Approximate values: calculated results with some random noise added.

Result for MoTe2/MoSe2 bilayer, approximate r2SCAN+rVV10 with HSE06 band edges level, conduction band discontinuity ΔE_c (positive if higher in MoTe2): about 0.13 eV.
Note that the approximate r2SCAN+rVV10 with HSE06 band edges conduction band discontinuity ΔE_c (positive if higher in SnS2) for SnS2/GeH bilayer (remark: unreliable, as it has next to no gap) is -1.7 eV.
The short answer is that the approximate r2SCAN+rVV10 with HSE06 band edges conduction band discontinuity ΔE_c (positive if higher in LaOCl) for LaOCl/MoxW1−xTe2 (x = 0.25) bilayer is about 1.15 eV.
In the approximate r2SCAN+rVV10 with HSE06 band edges description of MoxW1−xS2 (x = 0.25)/HfSSe bilayer, the conduction band discontinuity ΔE_c (positive if higher in Mo0.25W0.75S2) is 1.10 eV.
Note that the approximate r2SCAN+rVV10 with HSE06 band edges conduction band discontinuity ΔE_c (positive if higher in HfNI) for HfNI on ZrS3 is 0.83 eV.
Within approximate r2SCAN+rVV10 with HSE06 band edges, the conduction band discontinuity ΔE_c (positive if higher in HfS2) for HfS2/Bi2Te2S bilayer comes to 0.3 eV.
